Estimates, from a fitted model

Table. ML-estimated band gap [electronvolts].
NaCuPtSe3: 0.9
As5Sr3Se10: 1.6
PrInSe₁.₄S₀.₆O: 1.7
AlN₀.₉₈Sb₀.₀₂ (space group F4̄3m): 4.7
Si0.75C0.25O2: 8.1
GaSe₀.₇₆S₀.₂₄: 2.2
Mg0.18Zn0.82O (space group P63mc): 3.6
Cs₅Nd(GeSe₃)₄: 2.1
CoBi(SO₃)₃: 3.1
Cu₀.₇₅₈₂Ag₀.₁₃₃₈Ga₅.₅₀₃Se₇.₆₀₅ (space group P4̄2m): 1.8
Cu₇SbRb₅Cl: 1.7
Zr₁.₀₆Cu₀.₉₄Se₂.₅: 0.9
KHC0.92Ge0.08O3 (space group P21/c): 6.2
Cl₂GdKO₃Zn₂: 4.9
CsPb₂Br₁.₀₃Cl₃.₉₇: 4.2
Cd0.9Ga0.1O: 2.6
K₆Ta₁.₁₁Nb₂.₈₉S₂₂: 1.9
CuGa₀.₆Y₀.₄Te₂: 0.8
CuGa₀.₄₇Cr₀.₅₃O₂: 3.0
KTa₃(SeO₆)₂: 4.0
Br₆Zn₄Se: 3.9
La₂Mg₂Se₂O₃: 3.3
KMgBi₀.₈₅Sb₀.₁₅: 0.10
Rb₂EuCl₅: 3.0
Al₀.₃₂Ga₀.₆₈P: 2.4
Hg0.94Ca0.06Br: 2.5
CsS₄SnY (space group P2₁): 2.7
InP0.3Sb0.7: 0.29
Ho4Ti0.35Hf0.65Se4O4: 0.69
Cu₂H₃BrO₃: 2.5
CdSb0.9Si0.1: 0.55
Cu2GeSe2.39S0.61: 1.1